Estimates from a network trained on simulations for real and hypothetical materials (not simulated directly)

* orthorhombic ordered IrIn$_{0.5}$Ga$_{0.5}$ (Pmmn): ML-r²SCAN bulk modulus B$_{0}$ 187 GPa
* monoclinic aluminum tantalum oxide AlTaO$_{4}$ (P2/c), migration of the Al vacancy, ion charge: 3, path: the easiest: ML-HSE06 on a learned potential's paths diffusion energy barrier 2.24 eV
* orthorhombic copper hafnium oxide Cu$_{2}$HfO$_{4}$ (Imma): ML-r²SCAN formation enthalpy -1.91 eV per atom
* triclinic cesium mercury iron bromide CsHgFe$_{2}$Br$_{8}$ (P$\bar{1}$): ML-r2SCAN+U+rVV10 predicted VBM–CBM gap 1.01 eV
* monoclinic strontium cadmium phosphide Sr$_{2}$Cd$_{2}$P$_{3}$ (C2/m), Cd–Sr antisite pair, charge: 0: ML-r2SCAN+rVV10 formation energy of a close antisite pair 1.99 eV
* VS2 (Pa-3), S migration by the vacancy mechanism, path: the easiest: ML-HSE06 on a learned potential's paths diffusion energy barrier 1.04 eV
* amorphous Al$_{2}$O$_{3}$–Bi$_{2}$O$_{3}$–TiO$_{2}$ (77.9 mol% Al$_{2}$O$_{3}$, 14.4 mol% Bi$_{2}$O$_{3}$, 7.7 mol% TiO$_{2}$): ML-r²SCAN (remark: a learned potential made the glass) static relative permittivity 11.4
* monoclinic TiNb$_{3}$Pd$_{7}$ intermetallic (C2/m), (10$\bar{1}$) face: ML-r²SCAN work function φ 4.33 eV
* Ca4Al4Cu8SiRu3 (P3m1): ML-r²SCAN rigidity modulus 38.9 GPa
* a-Zr$_{0.9}$La$_{0.1}$O$_{1.19}$N$_{0.51}$/1L MoS$_{2}$ interface: ML-r2SCAN with hybrid band edges (remark: a learned potential made the glass; this method failed a lab check) conduction band offset (Zr$_{0.9}$La$_{0.1}$O$_{1.19}$N$_{0.51}$ relative to MoS$_{2}$) 1.84 eV
* cubic ZnAc intermetallic (Pm$\bar{3}$m): ML-r²SCAN rigidity modulus 22.5 GPa
* In0.4375Al0.5625As/Si0.03125Ge0.96875 on GaAs(001): ML-HSE06 + SOC (remark: this method failed a lab check) hole barrier from In$_{0.4375}$Al$_{0.5625}$As into Si$_{0.03125}$Ge$_{0.96875}$ -0.74 eV
* a-Ga$_{0.7}$Ti$_{0.3}$O$_{1.65}$/1L WS$_{2}$ interface: ML-r2SCAN with hybrid band edges (remark: a learned potential made the glass; this method failed a lab check) conduction band offset (Ga$_{0.7}$Ti$_{0.3}$O$_{1.65}$ relative to WS$_{2}$) 0.56 eV
* monoclinic magnesium platinum silicide Mg$_{3}$Pt$_{2}$Si$_{4}$ (C2/m): ML-HSE predicted VBM–CBM gap 0.00 eV
* KTa$_{0.25}$Nb$_{0.75}$O$_{3}$/Sr$_{0.5}$Pb$_{0.5}$ZrO$_{3}$ heterojunction, coherently strained to (001)-oriented SrTiO$_{3}$: an ML model of a dielectric-dependent hybrid + SOC (remark: this method failed a lab check) electron barrier from KTa$_{0.25}$Nb$_{0.75}$O$_{3}$ into Sr$_{0.5}$Pb$_{0.5}$ZrO$_{3}$ 2.04 eV
* AgMg2InS4 (I-4): ML-r²SCAN ε$_{elec}$ from r2SCAN 4.81